{"formula": "HfPaMn", "sg": "I-4m2", "xc": "ML-r2SCAN", "estimated band-gap energy [eV]": 0.00}
{"formula": "RuOs2IrB6", "sg": "Pmn21", "xc": "ML-r2SCAN", "estimated band-gap energy [eV]": 0.00}
{"formula": "Hf2TiInAl3", "sg": "P6mm", "xc": "ML-r2SCAN", "estimated band-gap energy [eV]": 0.00}
{"formula": "BiAg2ScO4", "sg": "P-3m1", "xc": "ML-r2SCAN", "estimated band-gap energy [eV]": 1.34}
{"formula": "InUO4", "sg": "P21/c", "xc": "ML-r2SCAN", "estimated band-gap energy [eV]": 1.48}
{"formula": "Sr5CaS6", "sg": "C2/m", "xc": "ML-r²SCAN+rVV10", "estimated band-gap energy [eV]": 2.82}
{"formula": "Zn3Ga21Si2Ge3N27", "sg": "P-1", "xc": "ML-r2SCAN", "estimated band-gap energy [eV]": 0.41}
{"formula": "ZnAlMoO4", "sg": "Cmcm", "xc": "ML-r²SCAN+U", "estimated band-gap energy [eV]": 2.46}
{"formula": "Ca4Cu3Ga", "sg": "Amm2", "xc": "ML-r2SCAN", "estimated band-gap energy [eV]": 0.00}
{"formula": "Be3N", "sg": "P6322", "xc": "ML-r2SCAN", "estimated band-gap energy [eV]": 0.00}
{"formula": "RaTi2O4", "sg": "Amm2", "xc": "ML-r²SCAN+U", "estimated band-gap energy [eV]": 0.54}
{"formula": "Li2SnSe3", "sg": "Cc", "xc": "ML-vdW-DF3-opt2", "estimated band-gap energy [eV]": 1.22}
{"formula": "TiBrCl2", "sg": "Amm2", "xc": "ML-r²SCAN+U+rVV10", "estimated band-gap energy [eV]": 1.65}
{"formula": "Mg3ZnSn5O14", "sg": "P321", "xc": "ML-r2SCAN", "estimated band-gap energy [eV]": 2.63}
{"formula": "BaPr2Se3", "sg": "P-3m1", "xc": "ML-r2SCAN", "remark": "4f levels left out", "estimated band-gap energy [eV]": 0.00}
{"formula": "CsIn2MoF8", "sg": "P-1", "xc": "ML-r²SCAN+U", "estimated band-gap energy [eV]": 2.40}